These calculated values have been blurred a little, so none is exact

{"compound": "baddeleyite-type HfO2", "system": "niobium–yttrium complex (Nb_Hf–Y_Hf)", "method": "approximate HSE06", "transition level above valence band (-1/-2) [eV]": 4.48}
{"compound": "ordered Hf0.5Zr0.5O2", "space_group": "Pc", "system": "silicon–oxygen complex (Si_Hf–O_i), ordered alloy phase", "method": "approximate HSE06", "transition level above valence band (0/-2) [eV]": 2.2}
{"compound": "α-Al2O3", "space_group": "R-3c", "system": "fluorine–hydrogen complex (F_O–H_i)", "method": "approximate HSE06", "remark": "a lower state of F_O–H_i(+3) may be missing", "transition level above valence band (+3/+2) [eV]": 0.8}